Machine-learning estimates, not calculations

Calculations on the N-terminated ditantalum nitride (0001) (ε-Fe2N structure)/CuPd(110) interface with ML-predicted r²SCAN+rVV10 (remark: this method has passed no lab check, and failed one on pairs that react) yield a work of separation of 2.23 J/m².
With ML-predicted r²SCAN+rVV10, we obtain for VIr3(110) (Pm-3m) with a rhodium(111) (Fm-3m) overlayer a work of separation of 5.03 J/m².
With ML-predicted r²SCAN+rVV10, we obtain for RuAl2(111) (Fddd) with a sodium iodide (110) (Fm-3m) overlayer a work of separation of 0.47 J/m².
With ML-predicted r²SCAN+rVV10, we obtain for cadmium(10-11) (P6_3/mmc) with a CoPt(100) (P4/mmm) overlayer a work of separation of 2.89 J/m².
Calculations on SrSn(010) (Cmcm) with a LaZn5(11-21) (P6/mmm) overlayer with ML-predicted r²SCAN+rVV10 yield a work of separation of 1.37 J/m².
Calculations on V8N(110) (P4_2/mnm) with an iridium(111) (Fm-3m) overlayer with ML-predicted r²SCAN+rVV10 yield a work of separation of 6.31 J/m².
With ML-predicted r²SCAN+rVV10, we obtain for manganese dioxide (100) (P4_2/mnm) with a niobium nitride (100) (Fm-3m) overlayer (remark: this method failed a lab check: work of separation) a work of separation of 2.47 J/m².
With ML-predicted r²SCAN+rVV10, we obtain for Imm2 Cu2GeTe3(121) on I4/mmm Li2CN2(101) (remark: this method failed a lab check: work of separation) a work of separation of 0.45 J/m².
With ML-predicted r²SCAN+rVV10, we obtain for the titanium disilicide (010) (C54 structure)/nickel(111) interface (remark: this method has passed no lab check, and failed one on pairs that react) a work of separation of 4.11 J/m².
With ML-predicted r²SCAN+rVV10, we obtain for strontium zinc oxide (100) (Pnma) with a rhodium silicide (111) (P2_13) overlayer (remark: this method failed a lab check: work of separation) a work of separation of 1.48 J/m².
With ML-predicted r²SCAN+rVV10, we obtain for lithium peroxide (10-10) (P6_3/mmc) with a Pd7Se4(100) (P2_12_12) overlayer (remark: this method failed a lab check: work of separation) a work of separation of 0.6 J/m².
Calculations on LaCuO2(01-12) (R-3m) with an aluminum diboride (10-12) (P6/mmm) overlayer with ML-predicted r²SCAN+rVV10 (remark: this method failed a lab check: work of separation) yield a work of separation of 1.74 J/m².
Calculations on the lithium carbonate (001) (zabuyelite structure)/CuZn(110) interface with ML-predicted r²SCAN+rVV10 (remark: this method failed a lab check: a work of adhesion's change between two substrates) yield a work of separation of 0.39 J/m².
With ML-predicted r²SCAN+rVV10, we obtain for sodium(111) (Im-3m) with a tantalum digermanide (0001) (P6_222) overlayer a work of separation of 1.11 J/m².
With ML-predicted r²SCAN+rVV10, we obtain for Hf2N2S(0001) (P-3m1) with a niobium(111) (Im-3m) overlayer (remark: this method failed a lab check: work of separation) a work of separation of 2.66 J/m².
With ML-predicted r²SCAN+rVV10, we obtain for Nb4N5(001) (I4/m) with a pentamolybdenum trisilicide (100) (I4/mcm) overlayer a work of separation of 2.82 J/m².
With ML-predicted r²SCAN+rVV10, we obtain for the potassium chloride (110) (rock salt structure)/palladium(111) interface (remark: this method failed a lab check: a work of adhesion's change between two substrates) a work of separation of 0.65 J/m².
Calculations on the strontium molybdate(IV) (110) (cubic perovskite structure)/titanium nitride (001) interface with ML-predicted r²SCAN+rVV10 (remark: this method has passed no lab check, and failed one on pairs that react) yield a work of separation of 1.3 J/m².
Calculations on silver aluminum telluride (103) (I-42d) with a rhodium(111) (Fm-3m) overlayer with ML-predicted r²SCAN+rVV10 (remark: this method failed a lab check: work of separation) yield a work of separation of 2.37 J/m².
Calculations on the Li-terminated lithium aluminate (101) (γ-LiAlO2 structure)/gold(111) interface with ML-predicted r²SCAN+rVV10 (remark: this method failed a lab check: a work of adhesion's change between two substrates) yield a work of separation of 0.55 J/m².
With ML-predicted r²SCAN+rVV10, we obtain for cadmium diphosphide (100) (Pna2_1) with a ferric oxide (01-12) (R-3c) overlayer a work of separation of 0.94 J/m².
Calculations on cesium oxide (0001) (R-3m) with a palladium diarsenide (111) (Pa-3) overlayer with ML-predicted r²SCAN+rVV10 (remark: this method failed a lab check: work of separation) yield a work of separation of 0.55 J/m².
With ML-predicted r²SCAN+rVV10, we obtain for Pm-3m HfRu(110) on Fm-3m Mg2Ge(110) (remark: this method failed a lab check: work of separation) a work of separation of 2.98 J/m².
Calculations on P63/mmc Ti3Al(10-10) on R-3c Ba3W2O9(11-20) with ML-predicted r²SCAN+rVV10 (remark: this method failed a lab check: work of separation) yield a work of separation of 1.73 J/m².
With ML-predicted r²SCAN+rVV10, we obtain for C2/c YNbO4(010) on P-31m InSiTe3(0001) a work of separation of 0.31 J/m².
Calculations on gallium borate (10-11) (R-3c) with a ruthenium(0001) (P6_3/mmc) overlayer with ML-predicted r²SCAN+rVV10 (remark: this method failed a lab check: work of separation) yield a work of separation of 1.15 J/m².
Calculations on TiAl(101) on CaO(110) (rock salt structure) with ML-predicted r²SCAN+rVV10 (remark: this method failed a lab check: a work of adhesion's change between two substrates) yield a work of separation of 2.26 J/m².
With ML-predicted r²SCAN+rVV10, we obtain for P63/mmc Re(10-10) on P42/mnm FeF2(101) (remark: this method failed a lab check: work of separation) a work of separation of 1.8 J/m².
With ML-predicted r²SCAN+rVV10, we obtain for platinum disulfide (0001) (P-3m1) with a ZrIr3(111) (Pm-3m) overlayer (remark: this method failed a lab check: work of separation) a work of separation of 2.04 J/m².
With ML-predicted r²SCAN+rVV10, we obtain for the zinc metatitanate (0001) (ilmenite structure)/thallium(0001) interface (remark: this method failed a lab check: a work of adhesion's change between two substrates) a work of separation of 0.69 J/m².
Calculations on TmTl(111) (Pm-3m) with a LaZn5(0001) (P6/mmm) overlayer with ML-predicted r²SCAN+rVV10 yield a work of separation of 2.49 J/m².
Calculations on InGaSb2(112) (P-4m2) [zincblende (110)] with a silver(110) (Fm-3m) overlayer with ML-predicted r²SCAN+rVV10 (remark: this method failed a lab check: work of separation) yield a work of separation of 1.14 J/m².